Estimates, from a fitted model

Columns: ML-estimated highest optical mode frequency [cm-1]; ML-estimated volume per atom [Å³]; ML-estimated melting point [K]
Co2 K1 O4: 750 12.94 1299
Zr6S: 350 21.5 1766
Cu1 Se4 Te1: 240 24.7 683
Ce11 In6 Ni4: 190 26.6 1120
Cl6 Se4 Ta1: 400 27.6 500
F6 Li2 Na1 Y1: 540 11.52 1021
Mg2As1.77P0.23O7: 1100 11.70 1429
Na4 P2 Zn1: 390 25.6 1057
Na3TlF6: 490 13.86 985
P1 Se4 Tm1: 450 26.0 1172
TiCoGd0.7Sm0.3BaO6: 760 12.22 1925
Ca1 Ge2 Ir1: 280 19.22 1515
Au1 Ga2 Rb1: 220 25.7 791
C1 Cl4 La3 N1 S3: 1200 23.2 1227
NdGa3(BiSe3)4: 250 27.1 1070
Br4 Pd1: 280 28.5 423
NaBH8O2.1S4.9: 3000 13.72 475
Gd1 H1 S1: 850 15.96 1819
Y1.72Eu0.001P0.279O4: 900 13.24 2128
Ca0.94Zn0.06F2: 380 13.35 1549
Pr1 Sn1 Te3: 160 31.6 1215
Cs2SnF6 (P63mc): 570 19.64 904
Ba2 Dy6 Mo1 Ni1 O15: 780 13.64 2058
F32 Ge3 H6 La2 Sn2: 1500 13.34 516